Formula & Method & Remark & Work of separation [J/m²] \\
\hline
bilayer of VFe$_2$Se$_2$ & ML-r2SCAN+rVV10 & this method failed a lab check & 0.36 \\